Estimated by a model fitted to DFT

ceria (CeO2) [Fm-3m], vacancy of Ce next to interstitial Ni
functional: ML-estimated HSE06
binding energy (attraction positive) for v_Ce(-4) + Ni_i(0) → v_Ce–Ni_i(-4): 1.71 eV

beta-Si3N4, As substituting for Si in the first coordination shell of one O atom in place of a host N atom
functional: ML-estimated HSE06
pair binding energy (As_Si(-1) + O_N(+1) → As_Si–O_N(0)): 2.65 eV

m-ZrO2, Fe on the Zr sublattice and the Mo-on-Zr substitution on neighbouring sites
functional: ML-HSE06
binding energy of the pair in charge state -1: 0.32 eV

polar orthorhombic HfO2, Mn at a Hf site paired with Y replacing a Hf atom
functional: ML-estimated HSE06
E_B (neutral): 0.92 eV

2H-WSe2, Ta_W-Ni_i pair
functional: ML-estimated HSE06
equilibrium binding energy at mid-gap: 0.49 eV

diamond cubic Si, Ge on Si's site next to a vacancy of Si
functional: ML-HSE06
charge-neutral pair binding energy: 0.43 eV

wurtzite GaN [P63mc], Si on N's site next to W on Ga's site
functional: estimated HSE06
binding energy (positive if they attract) (Si_N(0) + W_Ga(+3) → Si_N–W_Ga(+3)): 1.03 eV

c-In2O3, Y_In-N_i pair
functional: estimated HSE06
binding energy (positive if they attract) (Y_In(0) + N_i(+1) → Y_In–N_i(+1)): 0.3 eV

4H-SiC, Cr at a site normally held by C immediately neighbouring the Si monovacancy
functional: estimated HSE06
binding energy for E_F pinned at the valence band's top: 3.7 eV

alpha-quartz SiO2 [P3221], As on Si's site next to interstitial Na
functional: surrogate HSE06
charge-neutral pair binding energy: 4.71 eV

HfSiO4 [I41/amd], Sc-on-Si substitution immediately neighbouring Ga substituting for Si
functional: ML-predicted HSE06
pair binding energy at total charge +1: 0.51 eV

zinc-blende InP, Fe_In-Zn_In complex
functional: ML-predicted HSE06
energy gain upon Fe_In(0) + Zn_In(-1) → Fe_In–Zn_In(-1): 0.01 eV

zinc-blende GaAs, copper substituting for gallium next to interstitial iron
functional: surrogate HSE06
binding energy (Fermi level at mid-gap): 0.93 eV

crystalline InGaZnO4, with Ga and Zn ordered in rows, Hf on Ga's site next to Nb on In's site
functional: ML-HSE06
binding energy of the pair in charge state +3: -0.33 eV

zinc-blende ZnTe, nearest-neighbor pair of an In atom occupying a Zn site and As replacing a Te atom
functional: ML-predicted HSE06
binding energy of the complex formed via As_Te(-1) + In_Zn(+1) → As_Te–In_Zn(0): 0.64 eV

α-Al2O3, Ca substituting for Al immediately neighbouring the Se_O substitutional defect
functional: ML-estimated HSE06
binding energy associated with Ca_Al(+1) + Se_O(+2) → Ca_Al–Se_O(+3): 2.31 eV

rhombohedral LaAlO3 [R-3c], nearest-neighbour configuration of Ti substituting for Al and Ge substituting for La
functional: ML-HSE06
fixed-charge binding energy for Ge_La(-1) + Ti_Al(0) → Ge_La–Ti_Al(-1): 0.31 eV

cubic diamond (C), Sc on C's site next to Te on C's site
functional: surrogate HSE06
binding energy (positive if they attract) (Sc_C(-1) + Te_C(+2) → Sc_C–Te_C(+1)): 3.43 eV

zinc-blende SiGe [F-43m], nearest-neighbor pair of a Ga atom occupying a Si site and substitutional Al on the Ge sublattice, an ordered alloy
functional: ML-estimated HSE06
binding energy for Al_Ge(-1) + Ga_Si(-1) → Al_Ge–Ga_Si(-2): -0.58 eV

hexagonal La2O3 [P-3m1], Co at an interstitial site in the first coordination shell of interstitial F
functional: ML-estimated HSE06
binding energy (positive if they attract) (Fermi level at the conduction band's bottom): 0.25 eV

germanium, Te at a site normally held by Ge next to the Pd-on-Ge substitution
functional: surrogate HSE06
energy gain upon Pd_Ge(-1) + Te_Ge(+2) → Pd_Ge–Te_Ge(+1): 1.01 eV

bixbyite Y2O3, Sn at an Y site paired with a N atom at an interstitial site
functional: surrogate HSE06
charge-conserving binding energy for Sn_Y(+1) + N_i(-1) → Sn_Y–N_i(0): 0.95 eV

hexagonal BN, Be_B-Y_B complex
functional: ML-estimated HSE06
binding energy (attraction positive) for Be_B(-1) + Y_B(+1) → Be_B–Y_B(0): 1.55 eV

Hf0.5Zr0.5O2 in hafnia's polar orthorhombic form, with Hf and Zr in alternate (001) planes, complex of Ge on the Zr site and interstitial Be
functional: ML-HSE06
binding energy (positive if they attract) (between neutral defects): 2.14 eV

wurtzite AlN, nearest-neighbor pair of phosphorus replacing a nitrogen atom and cadmium in place of one aluminum atom
functional: ML-HSE06
pair binding energy (Cd_Al(+1) + P_N(+2) → Cd_Al–P_N(+3)): 2.74 eV

Cu2O [Pn-3m], interstitial H next to interstitial K
functional: surrogate HSE06
pair binding energy at total charge 0: 0.87 eV

wurtzite ZnO, complex of substitutional Fe on the Zn sublattice and substitutional La on the Zn sublattice
functional: estimated HSE06
Fermi-level-dependent binding energy at the valence band's top: -0.38 eV

β-Ga2O3, Al_Ga-Mo_Ga pair
functional: ML-HSE06
fixed-charge binding energy for Al_Ga(0) + Mo_Ga(+1) → Al_Ga–Mo_Ga(+1): -0.02 eV

bulk 2H-MoS2, single H interstitial adjacent to an interstitial Be atom
functional: ML-estimated HSE06
association energy for Be_i(+1) + H_i(0) → Be_i–H_i(+1): 1.71 eV

tetragonal SrTiO3 [I4/mcm], C substituting for O adjacent to N substituting for O
functional: ML-HSE06
binding energy (positive if they attract) (C_O(+6) + N_O(+2) → C_O–N_O(+8)): 0.2 eV

zinc-blende GaP, In at a site normally held by Ga in the first coordination shell of As occupying one P site
functional: surrogate HSE06
equilibrium binding energy at the valence band's top: -0.03 eV

rock-salt MgO, complex of calcium substituting for magnesium and hafnium in place of one magnesium atom
functional: estimated HSE06
charge-neutral pair binding energy: 0.24 eV